- Ge1 La8 Sn3 Te4 (R-3m): ML-HSE predicted E$_{gap}$ 0.00 eV
- Li1 Na3 Pu2 S6 (C2/m): ML-r²SCAN+rVV10 electron effective mass m* 13.4 m_0
- LaCeMgBeTl2S6 (P21/c): ML-r²SCAN+rVV10 predicted E$_{gap}$ 0.79 eV
- Cu1 Ga1 S4 Sn1 (I-4), (110)-oriented surface, from the bulk band edges: ML-r²SCAN IP 5.97 eV